Machine-learning estimates, not calculations

surrogate HSE06 run on LaAlO3 (R-3c), N migration by the interstitial mechanism, rhombohedral, charge -3 finished: migration barrier = 1.7 eV
ML-estimated r2SCAN run on TaN, vacancy-assisted Pt on N sites (with V_N), WC-type finished: hopping barrier for long-range diffusion = 4.9 eV
ML-predicted HSE06 run on Ge (Fd-3m), Ta_Ge-V_Ge pair [+2], diamond-cubic finished: energy barrier for diffusion (excluding formation) = 1.72 eV
ML-estimated r2SCAN run on Ti, vacancy-assisted F on Ti sites (with V_Ti), hcp finished: activation energy for migration = 1.26 eV
ML-estimated r2SCAN run on GeO2, Lu in interstitial configuration carrying total charge +3, rutile finished: migration barrier = 1.54 eV
ML-r2SCAN run on rock-salt TaC, Ta-site Sb with an adjacent Ta vacancy finished: long-range migration barrier = 4.63 eV
ML-estimated r2SCAN run on SiO2 (P3221), +3 state of N atom at an interstitial site, α-quartz finished: migration energy = 1.28 eV
ML-estimated HSE06 run on SiC (P63mc), S migration by the vacancy mechanism, 4H, on C's site, paired with a vacancy of C, charge +1 finished: rate-limiting migration barrier = 4.42 eV
ML-estimated r2SCAN run on polar orthorhombic HfO2, interstitial Al carrying total charge -1 finished: activation energy for migration = 1.48 eV
estimated r2SCAN run on GaAs (F-43m), +1 state of Bi(i), zinc-blende finished: migration barrier = 1.04 eV
surrogate r2SCAN run on Pt (Fm-3m), vacancy-mediated Ga diffusion, fcc, on Pt's site, paired with a vacancy of Pt finished: activation energy for migration = 1.27 eV
ML-estimated r2SCAN run on bixbyite Y2O3, vacancy-mediated P_O (V_O partner) in charge state +1 finished: migration barrier = 2.01 eV